Approximate values from a learned model (not calculations).

## a-Al0.71Zr0.15Si0.14O1.65
ML-r²SCAN+rVV10 results
remark: a learned potential made the glass
modulus of elasticity: 138 GPa

## amorphous Nb60Y20Te15Sr5 oxide
ML-r²SCAN+rVV10 results
remark: a learned potential made the glass
modulus of elasticity: 72 GPa